Rough figures, taken from calculations and perturbed at random

{"formula": "β-Ga2O3", "case": "Al_Ga-Zn_Ga pair", "xc": "approximate HSE06", "position of the 0/-1 level above the VBM [eV]": 0.81}
{"formula": "4H-SiC", "sg": "P63mc", "case": "Cl_C substitutional defect and a vacant C site on neighbouring sites", "xc": "approximate HSE06", "remark": "Cl_C–v_C(+1) has rearranged away from the named sites", "+2/+1 ionization level above the VBM [eV]": 1.81}
{"formula": "InGaZnO4", "sg": "P2/m", "case": "F_i defect as a nearest neighbour of Al substituting for Ga, an ordered alloy", "xc": "approximate HSE06", "remark": "Al_Ga–F_i can rearrange into a lower defect", "location of ε(0/-1) above the valence band edge [eV]": 1.27}
{"formula": "3C-GaP", "case": "N_P-V_Ga complex", "xc": "approximate HSE06", "remark": "N_P–v_Ga can rearrange into a lower defect", "-2/-3 level, VBM-referenced [eV]": 0.9}
{"formula": "monoclinic HfO2", "sg": "P21/c", "case": "first-neighbour pair formed by one Mg atom in place of a host Hf atom and the C_O substitutional defect", "xc": "approximate HSE06", "remark": "the host may rearrange around C_O–Mg_Hf(+4); C_O–Mg_Hf(+4) may not be converged", "thermodynamic charge transition level (+4/+2) from the valence band [eV]": 2.46}
{"formula": "hexagonal GaN", "case": "O_N substitutional defect in the first coordination shell of substitutional Mn on the Ga site", "xc": "approximate HSE06", "transition level above valence band (+1/0) [eV]": 1.14}
{"formula": "GaSb-I", "case": "Si_Sb-V_Ga pair", "xc": "approximate HSE06", "remark": "Si_Sb–v_Ga can rearrange into a lower defect", "-1/-2 ionization level above the VBM [eV]": -0.23}
{"formula": "zinc-blende SiGe", "sg": "F-43m", "case": "F_i defect directly beside a single P atom replacing Si, an ordered alloy", "xc": "approximate HSE06", "remark": "P_Si–F_i(+2) can rearrange into a lower defect", "transition level above valence band (+2/0) [eV]": 0.44}
{"formula": "Hf0.5Zr0.5O2 in hafnia's polar orthorhombic form, with Hf and Zr in alternate (001) planes", "case": "substitutional gallium on the hafnium sublattice", "xc": "approximate HSE06", "remark": "some electrons of Ga_Hf(-3) may be the host's own; the host may rearrange around Ga_Hf(-3)", "ε(-1/-3) referenced to the valence band edge [eV]": 5.06}
{"formula": "α-quartz SiO2", "case": "C_O-Na_i complex", "xc": "approximate HSE06", "remark": "C_O–Na_i(+1) is lower with its parts further apart", "E(+1/0) − E_VBM [eV]": 3.46}
{"formula": "rutile SnO2", "case": "nearest-neighbor pair of N at an O site and substitutional F on the O sublattice", "xc": "approximate HSE06", "remark": "F_O–N_O(+6) can rearrange into a lower defect; F_O–N_O(+6) may not be converged; F_O–N_O(+5) may not be converged; the host may rearrange around F_O–N_O(+5); the host may rearrange around F_O–N_O(+6)", "(+6/+5) level measured from the valence band maximum [eV]": -0.48}
{"formula": "wurtzite BeO", "case": "nearest-neighbour pair of a single O vacancy and the F_O substitutional defect", "xc": "approximate HSE06", "E(0/-1) − E_VBM [eV]": 7.93}